{"formula": "Mn3V4Ge4", "sg": "Immm", "xc": "ML-r2SCAN", "spin polarisation at Fermi level [%]": -4}
{"formula": "rubidium copper indium telluride RbCuIn₂Te₄", "sg": "I4̄2m", "xc": "ML-r²SCAN+rVV10", "elastic constant (C13) [GPa]": 20}
{"formula": "La-Co-Ga compound La₄Co₃Ga₁₆", "sg": "C2/c", "xc": "ML-r2SCAN", "colour CIELAB (L*)": 81.2}
{"formula": "Cu2 Ge4 Mn1 Pd2 Sc1 Zr1", "sg": "Cmm2", "xc": "ML-r2SCAN", "cohesive energy with spin-orbit coupling [eV/atom]": 4.50}